Compound; Functional; Remark; W_sep [J m-2]
hexagonal CuS(0001) grown on tetragonal MgF2(100); ML-r²SCAN+rVV10; this method failed a lab check; 0.3
hexagonal Ru(0001) grown on hexagonal LaCu2(10-11); ML-r²SCAN+rVV10; this method failed a lab check; 3.4
rhombohedral CaPtF6(11-20) grown on tetragonal Ga2AsP(100) [zincblende (110)]; ML-r²SCAN+rVV10; this method failed a lab check; 0.7
rhombohedral Al2O3(01-12) grown on orthorhombic FeSe2(001), lattice match 2; ML-r²SCAN+rVV10; this method failed a lab check; 0.8
tetragonal TeO2(100) grown on trigonal ZrS2(0001); ML-r²SCAN+rVV10; this method failed a lab check; 0.2
3R-CuCrO2(1-102) grown on orthorhombic CdP2(100); ML-r²SCAN+rVV10; this method failed a lab check; 0.8
orthorhombic PdS2(001) grown on cubic Rb2S(111); ML-r²SCAN+rVV10; this method failed a lab check; 0.3
Im-3m Nb(110) on I4/mmm Sr2ZnN2(001), fit 2; ML-r²SCAN+rVV10; this method failed a lab check; 1.6